Surrogate-model predictions

| Crystal | Method | W_sep [J/m^2] |
|---|---|---|
| P4/mmm CoPt(001) on Pbcn W2C(111) | ML-predicted r2SCAN+rVV10 | 4.67 |